Approximate values: calculated results with some random noise added.

We report the approximate HSE06 binding energy (positive if they attract) (Al_Zn(+1) + Cu_Zn(0) → Al_Zn–Cu_Zn(+1)) for a complex of a copper atom occupying a zinc lattice site and an aluminum atom occupying a zinc lattice site in zinc(II) oxide as about 0.21 eV.
Modelling vanadium migration by the vacancy mechanism in Ru (P63/mmc, hcp, on Ru's site, paired with a vacancy of Ru) with approximate r2SCAN, one finds that the activation energy of diffusion is about 4.86 eV.
The approximate HSE06 functional places the energy relative to the main interface site (in place of Ga, in the second atomic layer of In0.5Ga0.5As) for Cd_Al, Cd_Ga or Cd_In at the In$_{0.5}$Al$_{0.5}$As/In$_{0.5}$Ga$_{0.5}$As(001) interface (sheet concentration of 1.44×10¹⁴ atoms/cm²) at -0.01 eV.
Note on As in Au at 500 K: segregation energy at the deepest site with approximate r2SCAN is -0.56 eV.
Within approximate HSE06 with spin–orbit coupling, the electron barrier from the first layer into the second for the interface of Hg$_{0.1875}$Mg$_{0.8125}$Te with Zn$_{0.25}$Mg$_{0.75}$Te on Zn$_{0.25}$Mg$_{0.75}$Te(001) comes to 0.4 eV.
The approximate r2SCAN segregation energy (from the interior of GaAs) for Be in place of Al or Ga at the interface of Al0.5Ga0.5As on GaAs(001) (0.78×10¹⁴ per cm²) is about 0.1 eV.
